Ca3NdTbTe2Se3 (11-20) (space group R3m) | ML-RPBE | adsorption energy of H by RPBE -0.37 eV
SrV2P2 (001) (space group I4/mmm) | ML-RPBE | adsorption energy of O by RPBE -1.03 eV
Th2Au (001) (space group I4/mcm) | ML-RPBE | adsorption energy of H by RPBE -0.55 eV
Fe2(CH4N2S)2(NO)4(S2O3) (space group P-1), (010) surface | ML-RPBE | adsorption energy of H by RPBE 0.47 eV
CdIn2GeN4 (010) (space group Pc) | an ML model of the study of adsorption in HSE06 (starting from r²SCAN's structures) | adsorption energy of O by HSE06 2.20 eV
HfTaFe4 (110) (space group F-43m) | ML-RPBE | adsorption energy of N by RPBE -2.07 eV
Ba6ZnIn (space group I4/mmm), (001) surface | ML-r2SCAN | adsorption energy of H by r2SCAN -0.62 eV
Pr2Rh3Ge (space group R-3m), (0001) surface | an ML model of the study of adsorption in HSE06+D4 (starting from r²SCAN's structures) | adsorption energy of O by HSE06+D4 -1.04 eV
defect stannite cadmium indium telluride (001) | an ML model of the study of adsorption in HSE06+D4 (starting from r²SCAN's structures) | adsorption energy of CO by HSE06+D4 -0.20 eV
Y2Pd5Ga3 (010) (space group Cmc2_1) | ML-r2SCAN | adsorption energy of H by r2SCAN -0.44 eV
SmZr6S8 (0001) (space group P-6m2) | ML-RPBE | adsorption energy of C by RPBE 2.81 eV
Ru2AlSi (111) (space group Fm-3m) | ML-r2SCAN | adsorption energy of OH by r2SCAN -0.88 eV
MoO2 (molybdenum dioxide) (space group P4_2/mnm), (001)-oriented surface | ML-RPBE | adsorption energy of N by RPBE 0.53 eV
ScAu4Zn3 (201) (space group P4/mmm) | ML-RPBE | adsorption energy of O by RPBE -0.74 eV
ScMg5Ag2 (103) (space group Immm) | an ML model of the study of adsorption in HSE06+D4 (starting from r²SCAN's structures) | adsorption energy of H by HSE06+D4 -0.67 eV
Hf9O2N4 (space group P1), (-121) surface | an ML model of the study of adsorption in HSE06+D4 (starting from r²SCAN+rVV10's structures) | adsorption energy of O by HSE06+D4 -3.42 eV
La2ZnSb (space group Amm2), (001) surface | ML-RPBE | adsorption energy of H by RPBE -0.50 eV
Zr11C8 (111) (space group P2/m) | an ML model of the study of adsorption in HSE06+D4 (starting from r²SCAN's structures) | adsorption energy of N by HSE06+D4 -3.57 eV
LiSi8As3 (13-1) (space group Pm) | an ML model of the study of adsorption in HSE06 (starting from r²SCAN's structures) | adsorption energy of O by HSE06 -1.07 eV
Sr9LiCa16Ga4Cu3 (space group I-43m), (110) surface | ML-RPBE | adsorption energy of N by RPBE -1.41 eV
Zr4Sn3 (space group C2/m), (31-1) surface | ML-RPBE | adsorption energy of OH by RPBE -1.93 eV
SrPtIn2 (001) (space group Cmcm) | ML-r2SCAN | adsorption energy of CO by r2SCAN -1.03 eV
Zr2TiSi (111) (space group Fm-3m) | ML-RPBE | adsorption energy of N by RPBE -2.65 eV
Hf2ZrN (space group C2221), (100) surface | ML-r2SCAN | adsorption energy of O by r2SCAN -3.68 eV
BaZnSi2O6 (100) (space group Imm2) | an ML model of the study of adsorption in HSE06 (starting from r²SCAN's structures) | adsorption energy of F by HSE06 1.15 eV
Zn7Al (0001) (space group P-6m2) | ML-RPBE | adsorption energy of H by RPBE 0.51 eV
IrZnTl2 (211) (space group P4_2/mnm) | an ML model of the study of adsorption in HSE06+D4 (starting from r²SCAN's structures) | adsorption energy of OH by HSE06+D4 -0.28 eV
NiRuSn (space group F-43m), (100) surface | ML-RPBE | adsorption energy of O by RPBE 0.34 eV
Ba2Nb2O7 (010) (space group P-1) | ML-RPBE | adsorption energy of O by RPBE 2.84 eV
Hf3Sb2 (01-15) (space group R-3m) | ML-RPBE | adsorption energy of H by RPBE -1.04 eV
ScCrC (space group Pmmn), (001) surface | ML-RPBE | adsorption energy of CO by RPBE -2.30 eV
Y9Hf5Ta5N20 (space group P-1), (01-1) surface | ML-r2SCAN | adsorption energy of OH by r2SCAN -2.10 eV